Machine-learning estimates, not calculations

- monoclinic HfO2, interstitial K next to interstitial N: ML-HSE06 (remark: shallow levels aren't counted) ε(+3/+2) above the valence band maximum 1.79 eV
- β-SiC, Bi on C's site next to interstitial K: estimated HSE06 (remark: shallow levels aren't counted) thermodynamic +2/+1 level above the valence band 1.66 eV
- β-Ga2O3, one Sn atom in place of a host Ga atom directly beside one Sb atom in place of a host Ga atom: ML-estimated HSE06 (remark: shallow levels aren't counted) location of ε(+3/+1) above the valence band edge 3.02 eV
- orthorhombic Si2N2O, Y replacing a Si atom beside F on the O site: ML-estimated HSE06 (remark: shallow levels aren't counted) transition level for +1/0 relative to the VBM 0.59 eV
- bulk 2H-WS2, C at a site normally held by S with substitutional K on the W site as its nearest neighbour: ML-predicted HSE06 (remark: shallow levels aren't counted) transition level above valence band (-2/-3) 1.27 eV
- diamond, O on C's site next to interstitial Cu: ML-HSE06 (remark: shallow levels aren't counted) location of ε(+1/0) above the valence band edge 2.06 eV
- wurtzite BeO, nearest-neighbor pair of a vacant O site and a Na_Be substitution: surrogate HSE06 (remark: shallow levels aren't counted) (-1/-2) level measured from the valence band maximum 8.89 eV
- hexagonal GaN, Ga_i-Li_i pair: ML-predicted HSE06 (remark: shallow levels aren't counted) transition level above valence band (+4/+2) 1.54 eV
- hexagonal GeO2, substitutional B on the Ge site directly beside Ga occupying one O site: ML-estimated HSE06 (remark: shallow levels aren't counted) E(-1/-2) − E_VBM 5.03 eV
- α-quartz SiO2, complex of a copper interstitial and an oxygen atom at an interstitial site: ML-predicted HSE06 (remark: shallow levels aren't counted) transition level above valence band (-1/-3) 7.68 eV
- α-Al2O3, Ga_O-Zr_Al pair: ML-predicted HSE06 (remark: shallow levels aren't counted) location of ε(+6/+4) above the valence band edge 1.18 eV
- Hf0.5Zr0.5O2 in hafnia's polar orthorhombic form, with Hf and Zr in alternate (001) planes, Te on O's site next to Y on Zr's site: estimated HSE06 (remark: shallow levels aren't counted) thermodynamic -1/-3 level above the valence band 5.32 eV